# ML estimates for known or invented materials (not calculations)

Q: What does ML-r2SCAN+rVV10 shifted to the HSE06 gap give for RbScSeS [P63mc, #186]?
A: The optical birefringence at 589 nm is 0.185.

Task: estimate the ML-r2SCAN+rVV10 shifted to the HSE06 gap result for AsSF [P21].
Answer: optical birefringence at 589 nm 0.36

Q: What does ML-r2SCAN shifted to the HSE06 gap with spin–orbit coupling give for the rubidium sodium thallium iodide RbNa2Tl3I6 [I-42m, #121]?
A: The optical birefringence at 589 nm is 0.040.

Task: estimate the ML-r2SCAN shifted to the HSE06 gap result for TlLa(PO3)2 [Cc].
Answer: optical birefringence at 589 nm 0.029

Task: estimate the ML-r2SCAN shifted to the HSE06 gap result for La3Bi4BS12 [Pnma, #62].
Answer: optical birefringence at 589 nm 0.144

Task: estimate the ML-r2SCAN shifted to the HSE06 gap with spin–orbit coupling result for BiAcO2Se [I4mm, #107].
Answer: optical birefringence at 589 nm 0.47

Task: estimate the ML-r2SCAN+rVV10 shifted to the HSE06 gap result for C26H16N6 [P-1, #2].
Answer: optical birefringence at 589 nm 0.99

Q: What does ML-r2SCAN+rVV10 shifted to the HSE06 gap give for CdScAuTeSe2 [Cmcm, #63]?
A: The optical birefringence at 589 nm is 0.53.